Surrogate-model predictions

Q: What does surrogate HSE06 hybrid DFT give for a vacancy of N next to interstitial Cu in wurtzite GaN [P63mc] (remark: shallow levels aren't counted)?
A: The transition level above valence band (+3/+2) is 0.02 eV.

Task: estimate the ML-HSE06 hybrid DFT result for Be on Ge's site next to Cd on Ge's site in diamond-cubic Ge [Fd-3m] (remark: shallow levels aren't counted).
Answer: transition level above valence band (-3/-4) 0.67 eV

Task: estimate the ML-estimated HSE06 hybrid DFT result for the complex formed by a vacant O site and Te substituting for O in hafnon (hafnium orthosilicate) (remark: shallow levels aren't counted).
Answer: transition level above valence band (+2/0) 3.67 eV

Task: estimate the ML-estimated HSE06 hybrid DFT result for the complex formed by a Na interstitial and Se substituting for N in β-silicon nitride (remark: shallow levels aren't counted).
Answer: transition level above valence band (+2/0) 3.57 eV

Task: estimate the ML-predicted HSE06 hybrid DFT result for the complex formed by Ge substituting for B and C substituting for B in cubic boron arsenide [F-43m] (remark: shallow levels aren't counted).
Answer: transition level above valence band (+1/0) 1.14 eV

Q: What does ML-estimated HSE06 hybrid DFT give for the complex formed by W substituting for Ga and In substituting for Ga in monoclinic gallium(III) oxide (remark: shallow levels aren't counted)?
A: The transition level above valence band (+2/+1) is 2.38 eV.

Task: estimate the surrogate HSE06 hybrid DFT result for the complex formed by a H interstitial and a Cr interstitial in hexagonal lanthana (remark: shallow levels aren't counted).
Answer: transition level above valence band (+2/+1) 2.99 eV

Task: estimate the ML-HSE06 hybrid DFT result for Ti on Hf's site next to interstitial H in monoclinic HfO2 [P21/c] (remark: shallow levels aren't counted).
Answer: transition level above valence band (0/-2) 4.39 eV

Q: What does ML-HSE06 hybrid DFT give for the complex formed by Si substituting for W and Se substituting for S in tungstenite (tungsten disulphide) [P63/mmc] (remark: shallow levels aren't counted)?
A: The transition level above valence band (-1/-2) is 0.75 eV.

Task: estimate the estimated HSE06 hybrid DFT result for the complex formed by N substituting for O and Ca substituting for Si in zircon (ZrSiO4) (remark: shallow levels aren't counted).
Answer: transition level above valence band (-1/-2) 3.08 eV

Task: estimate the ML-estimated HSE06 hybrid DFT result for F on O's site next to interstitial Fe in monoclinic ZrO2 [P21/c] (remark: shallow levels aren't counted).
Answer: transition level above valence band (+1/0) 4.79 eV

Task: estimate the ML-HSE06 hybrid DFT result for N on O's site next to Ta on Zr's site in HfZrO4 [Pc] (an ordered alloy) (remark: shallow levels aren't counted).
Answer: transition level above valence band (-1/-2) 5.24 eV

Q: What does estimated HSE06 hybrid DFT give for the complex formed by a Ni interstitial and La substituting for Ge in rutile germania [P42/mnm] (remark: shallow levels aren't counted)?
A: The transition level above valence band (+2/+1) is 0.28 eV.

Q: What does ML-estimated HSE06 hybrid DFT give for Li on In's site next to interstitial O in CuAu-I ordered InGaAs2 [P-4m2] (an ordered alloy) (remark: shallow levels aren't counted)?
A: The transition level above valence band (0/-1) is 0.3 eV.

Task: estimate the ML-HSE06 hybrid DFT result for the complex formed by Se substituting for O and N substituting for O in cubic yttria (remark: shallow levels aren't counted).
Answer: transition level above valence band (+6/+5) 0.25 eV

Q: What does ML-predicted HSE06 hybrid DFT give for Nb on Mg's site next to Sc on Mg's site in MgO [Fm-3m] (remark: shallow levels aren't counted)?
A: The transition level above valence band (+3/+2) is 3.23 eV.

Task: estimate the ML-estimated HSE06 hybrid DFT result for the complex formed by a vacant C site and P substituting for Si in 4H-silicon carbide (remark: shallow levels aren't counted).
Answer: transition level above valence band (+3/+2) 0.67 eV

Task: estimate the ML-estimated HSE06 hybrid DFT result for the complex formed by a vacant La site and K substituting for La in rhombohedral perovskite LAO (remark: shallow levels aren't counted).
Answer: transition level above valence band (-1/-2) 0.71 eV

Q: What does surrogate HSE06 hybrid DFT give for the complex formed by As substituting for Cu and Al substituting for Cu in cuprite (copper(I) oxide) (remark: shallow levels aren't counted)?
A: The transition level above valence band (+2/+1) is 0.97 eV.

Q: What does estimated HSE06 hybrid DFT give for the complex formed by a N interstitial and a Cr interstitial in zinc blende gallium(III) phosphide (remark: shallow levels aren't counted)?
A: The transition level above valence band (+1/0) is 0.94 eV.

Task: estimate the ML-predicted HSE06 hybrid DFT result for the complex formed by a N interstitial and Ca substituting for Al in alpha-aluminum oxide (remark: shallow levels aren't counted).
Answer: transition level above valence band (+2/+1) 0.88 eV

Task: estimate the ML-predicted HSE06 hybrid DFT result for As on Ga's site next to Sn on Ga's site in zinc-blende GaAs [F-43m] (remark: shallow levels aren't counted).
Answer: transition level above valence band (+2/+1) 0.49 eV

Q: What does ML-HSE06 hybrid DFT give for a vacancy of O next to interstitial Co in anatase TiO2 [I41/amd] (remark: shallow levels aren't counted)?
A: The transition level above valence band (+4/+3) is 2.46 eV.

Task: estimate the surrogate HSE06 hybrid DFT result for the complex formed by a vanadium interstitial and S substituting for F in fluorite calcium fluoride (remark: shallow levels aren't counted).
Answer: transition level above valence band (+1/0) 6.13 eV

Task: estimate the ML-predicted HSE06 hybrid DFT result for the complex formed by Pd at a substitutional site and Al at a substitutional site in diamond cubic silicon [Fd-3m] (remark: shallow levels aren't counted).
Answer: transition level above valence band (+1/0) 0.38 eV

Task: estimate the ML-HSE06 hybrid DFT result for the complex formed by a Zn-on-Ga antisite defect and P substituting for O in monoclinic IGZO (InGaZnO4) [P2/m] (long-range-ordered alloy) (remark: shallow levels aren't counted).
Answer: transition level above valence band (+4/+2) 1.69 eV

Q: What does surrogate HSE06 hybrid DFT give for the complex formed by a Cr interstitial and Be substituting for Al in B3 aluminum arsenide (remark: shallow levels aren't counted)?
A: The transition level above valence band (+1/0) is 0.8 eV.

Q: What does ML-predicted HSE06 hybrid DFT give for La on B's site next to Si on B's site in h-BN [P63/mmc] (remark: shallow levels aren't counted)?
A: The transition level above valence band (0/-1) is 3.82 eV.

Task: estimate the surrogate HSE06 hybrid DFT result for the complex formed by a N interstitial and Ca substituting for Sc in C-type scandia (remark: shallow levels aren't counted).
Answer: transition level above valence band (+3/+2) 0.16 eV

Task: estimate the surrogate HSE06 hybrid DFT result for the complex formed by Ca substituting for In and C substituting for O in bixbyite indium(III) oxide [Ia-3] (remark: shallow levels aren't counted).
Answer: transition level above valence band (+3/+1) 2.58 eV

Task: estimate the surrogate HSE06 hybrid DFT result for the complex formed by a Be interstitial and an O-on-N antisite defect in sinoite (disilicon dinitride oxide) (remark: shallow levels aren't counted).
Answer: transition level above valence band (-1/-2) 6.23 eV

Q: What does estimated HSE06 hybrid DFT give for the complex formed by a Mn interstitial and Cu substituting for Zn in wurtzite zinc(II) oxide (remark: shallow levels aren't counted)?
A: The transition level above valence band (+1/0) is 1.96 eV.